Formula & Space group & Functional & Mean longitudinal optical phonon energy [meV] \\
\hline
BaCaLaO6Sb & Pc & ML-r²SCAN & 57.2 \\